| crystal | space group | method | lowest plasmon [eV] |
|---|---|---|---|
| Zr12P7 | P-6 | ML-DFT-r2SCAN | 19 |
| Sr8Ca3Y6Sc4As3 | Cmcm | ML-DFT-r2SCAN | 10 |
| Zr3TaC2P2 | P3m1 | ML-DFT-r2SCAN | 21 |
| CaIr4As12 | Im-3 | ML-DFT-r2SCAN | 20 |
| Ga6PdRu4Rh2Au | R3m | ML-DFT-r2SCAN | 19 |
| Sr2Pd4GeAu3 | P-4m2 | ML-r2SCAN+rVV10 | 10 |
| Cu8Ni3Pt11O22 | P31m | ML-r2SCAN+U | 11 |
| Ru6IrTe2 | P-62m | ML-DFT-r2SCAN | 19 |
| Sc2Ir5SiB2 | P4/mbm | ML-DFT-r2SCAN | 21 |
| FeNiCuGa | F-43m | ML-DFT-r2SCAN | 15 |
| La8P3NTe4 | R-3m | ML-r2SCAN+rVV10 | 6 |
| Zr3Sc6Cu8Ge12Pt4 | Pmm2 | ML-DFT-r2SCAN | 16 |